Output of a DFT surrogate (not calculations).

When Re(0001) on RuB2(210) (ruthenium diboride structure) is calculated with ML-r2SCAN+rVV10 (remark: this method failed a lab check), the reversible work per unit area to separate the interface into two free surfaces is 4.35 J/m².
When α-MoB-structured WB (112) with a Rh (111) overlayer is calculated with ML-r2SCAN+rVV10 (remark: this method failed a lab check), the reversible work per unit area to separate the interface into two free surfaces is 4.87 J/m².
We ran ML-r2SCAN+rVV10 on Pt3Sn(111) on N-ended Ti3AlN(001) (antiperovskite structure) (remark: this method failed a lab check) and found that its reversible work per unit area to separate the interface into two free surfaces is 3.32 J/m².
We ran ML-r2SCAN+rVV10 on anti-CdI2-structured Nb2C (01−11) with a Ni (111) overlayer (remark: this method failed a lab check) and found that its reversible work per unit area to separate the interface into two free surfaces is 4.18 J/m².
We ran ML-r2SCAN+rVV10 on Ta-terminated CuAl2-structured Ta2B (001) with a Be (0001) overlayer (remark: this method failed a lab check) and found that its reversible work per unit area to separate the interface into two free surfaces is 4.42 J/m².
We ran ML-r2SCAN+rVV10 on A-type sesquioxide-structured La2O3 (0001) with a Nb (110) overlayer (remark: this method failed a lab check) and found that its reversible work per unit area to separate the interface into two free surfaces is 1.61 J/m².
When Sn-terminated 211 MAX-structured Ti2SnC (0001) with an Ag (111) overlayer is calculated with ML-r2SCAN+rVV10 (remark: this method failed a lab check), the reversible work per unit area to separate the interface into two free surfaces is 1.87 J/m².
When wurtzite-structured ZnO (11−20) with a NiAl (110) overlayer is calculated with ML-r2SCAN+rVV10 (remark: this method failed a lab check), the reversible work per unit area to separate the interface into two free surfaces is 1.58 J/m².
We ran ML-r2SCAN+rVV10 on Fe2P-structured Pd2Si (11−21) with a Zr (0001) overlayer (remark: this method failed a lab check) and found that its reversible work per unit area to separate the interface into two free surfaces is 3.90 J/m².
We ran ML-r2SCAN+rVV10 on pseudobrookite-structured Ta3N5 (110) with a Tl (0001) overlayer (remark: this method failed a lab check) and found that its reversible work per unit area to separate the interface into two free surfaces is 0.72 J/m².
When ζ-Fe2N-structured W2C (101) with a Pd (001) overlayer is calculated with ML-r2SCAN+rVV10 (remark: this method failed a lab check), the reversible work per unit area to separate the interface into two free surfaces is 4.28 J/m².
We ran ML-r2SCAN+rVV10 on TiSi2 (010) (C54 type) with a Pd (001) overlayer (remark: this method failed a lab check) and found that its reversible work per unit area to separate the interface into two free surfaces is 4.50 J/m².